Crystal, Space group, System, Theory, Remark, Result
amorphous B62Zn24P14 oxide, -, -, ML-DFT (r2SCAN), a learned potential made the glass, static dielectric constant 5.5
amorphous Sn72Ga23Al5 oxide, -, -, ML-r2SCAN+rVV10, a learned potential made the glass, density 6.2 g/cm³
Ta6Si, Cmmm, (110) surface, ML-DFT (r2SCAN), -, surface energy 2.6 J/m²
Li₄ZnAlAs₃, P3m1, -, "ML-HSE06 with spin-orbit coupling where it matters, averaged at 300 K, over all directions", -, mean hole mass in HSE06 0.5 mₑ
SrSc2O4, Pnma, Tc on Sc's site, ML-r2SCAN with HSE06 band edges, further charges may be stable, transition level above valence band (0/-1) 4.5 eV
matlockite-structured LaOBr (001) with a TiAl (101) overlayer, -, -, ML-r2SCAN+rVV10 with HSE06 band edges, -, electron barrier 1.2 eV
As₂O₅ (100) (P2₁2₁2₁)/BaO (100) (Fm3̄m) stack, -, -, ML-r2SCAN+rVV10, this method failed a lab check, work of separation 1.3 J/m²
SmTm9Bi2Pd2Sn7Ge2SiO42, C2/m, -, "ML-r2SCAN, quasi-harmonic to first order", -, mean linear thermal expansion at 300 K by r2SCAN 9 10⁻⁶/K